Task: estimate the ML-r²SCAN with HSE06 band edges result for the Mo5Si3/ZnO(0001) contact (remark: this method failed a lab check).
Answer: electron barrier -0.46 eV

Q: What does ML-r²SCAN with HSE06 band edges give for TaRh3 on Ge(110) (remark: this method failed a lab check)?
A: The electron barrier is 0.58 eV.

Q: What does ML-r²SCAN with HSE06 band edges give for WB2 on c-BN(110) (remark: this method failed a lab check)?
A: The electron barrier is 2.92 eV.

Task: estimate the ML-r²SCAN with HSE06 band edges result for the ScGe/Ge(001) contact (remark: this method failed a lab check).
Answer: electron barrier 0.43 eV

Q: What does ML-r²SCAN with HSE06 band edges give for TiH2 on Ge(111) (remark: this method failed a lab check)?
A: The electron barrier is 0.53 eV.

Q: What does ML-r²SCAN with HSE06 band edges give for the Ti2AlN/AlGaN2(000-1) contact (remark: this method failed a lab check)?
A: The electron barrier is 0.61 eV.

Q: What does ML-r²SCAN with HSE06 band edges give for the LaOs2/InGaP2(001) contact (remark: this method failed a lab check)?
A: The electron barrier is 0.53 eV.

Q: What does ML-r²SCAN with HSE06 band edges give for the ZrIr2/Ge(111) contact (remark: this method failed a lab check)?
A: The electron barrier is 0.50 eV.

Task: estimate the ML-r²SCAN with HSE06 band edges result for the RhGa/diamond(001) contact (remark: this method failed a lab check).
Answer: electron barrier 4.59 eV

Task: estimate the ML-r²SCAN with HSE06 band edges result for La4Rh3 on InGaP2(001) (remark: this method failed a lab check).
Answer: electron barrier 0.48 eV

Task: estimate the ML-r²SCAN with HSE06 band edges result for the Cu/Ge(110) contact (remark: this method failed a lab check).
Answer: electron barrier 0.52 eV

Q: What does ML-r²SCAN with HSE06 band edges give for the HfCo2/GaN(000-1) contact (remark: this method failed a lab check)?
A: The electron barrier is 0.95 eV.

Q: What does ML-r²SCAN with HSE06 band edges give for the Rh/AlGaN2(0001) contact (remark: this method failed a lab check)?
A: The electron barrier is 2.60 eV.

Task: estimate the ML-r²SCAN with HSE06 band edges result for NbCrN on GaN(000-1) (remark: this method failed a lab check).
Answer: electron barrier 0.89 eV

Q: What does ML-r²SCAN with HSE06 band edges give for the Mg2Er/CdS(0001) contact (remark: this method failed a lab check; 4f levels left out)?
A: The electron barrier is -0.40 eV.

Q: What does ML-r²SCAN with HSE06 band edges give for ZrPt3 on AlAs(110) (remark: this method failed a lab check)?
A: The electron barrier is 0.85 eV.

Task: estimate the ML-r²SCAN with HSE06 band edges result for the CaGe/SiGe(110) contact (remark: this method failed a lab check).
Answer: electron barrier 0.75 eV

Q: What does ML-r²SCAN with HSE06 band edges give for the V3B2/Ga2AsP(110) contact (remark: this method failed a lab check)?
A: The electron barrier is 0.90 eV.

Task: estimate the ML-r²SCAN with HSE06 band edges result for the Lu3Si5/c-BN(001) contact (remark: this method failed a lab check).
Answer: electron barrier 3.32 eV

Task: estimate the ML-r²SCAN with HSE06 band edges result for the Fe3Sn/α-Ga2O3(0001) contact (remark: this method failed a lab check).
Answer: electron barrier 1.32 eV

Q: What does ML-r²SCAN with HSE06 band edges give for ErZn12 on GaAs(001) (remark: this method failed a lab check; 4f levels left out)?
A: The electron barrier is 0.45 eV.

Q: What does ML-r²SCAN with HSE06 band edges give for the ZrGe2/AlGaN2(000-1) contact (remark: this method failed a lab check)?
A: The electron barrier is 2.15 eV.

Q: What does ML-r²SCAN with HSE06 band edges give for NbN on CdTe(001) (remark: this method failed a lab check)?
A: The electron barrier is 0.48 eV.

Q: What does ML-r²SCAN with HSE06 band edges give for the Pt3Sn/InGaAs2(001) contact (remark: this method failed a lab check)?
A: The electron barrier is 0.04 eV.